BaSn6As2O14(11-2) slab (space group C2/m), from the bulk band edges
functional: ML-HSE06
ionization potential: 5.84 eV

BaZnO2 (space group P3_121)
functional: ML-r²SCAN0
remark: without LO-TO splitting
highest optical phonon frequency at Γ: 656 1/cm

VPd3 on β-Ga2O3(001)
functional: ML-r²SCAN
interfacial energy σ: 1.28 J/m2

Ir5Ga3 (space group Pbam), (100) surface
functional: ML-r²SCAN
vacuum work function: 4.76 eV

Hf2ScPt3 (space group P-3m1)
functional: ML-PBEsol with spin–orbit coupling
electrical resistivity at 300 K: 60 uOhm cm

Y7As3Se6 (space group P-31m)
functional: ML-r²SCAN, quasi-harmonic to first order
direction-averaged linear expansion coefficient αL(300 K) computed with the r2SCAN functional: 10.7 ×10⁻⁶ K⁻¹

AuAsO4(20-1) slab (space group C2/c), from the bulk band edges
functional: ML-HSE06
ionization potential: 9.12 eV

Hf0.72B0.23Sr0.05O1.84 glass
functional: ML-r²SCAN+rVV10
remark: a learned potential made the glass
volumetric mass density: 7.87 g/cm^3